## Ca₂YCu₄Al₃ (space group P4̄m2, No. 115)
ML-r2SCAN results
reflectance at 450 nm: 56.0 %

## Sr₃ZnIn₃ (space group C2/m, No. 12)
ML-r2SCAN results
reflectance at 450 nm: 48.7 %

## Mn₃Cu₃Mo₃Pt₁₀Rh₅ (space group C2/m, No. 12)
ML-r2SCAN results
reflectance at 450 nm: 66.9 %

## Mg₄Zr₆Ga₅B₃Ir₆Pd₆ (space group P4/mmm, No. 123)
ML-r2SCAN results
reflectance at 450 nm: 49.7 %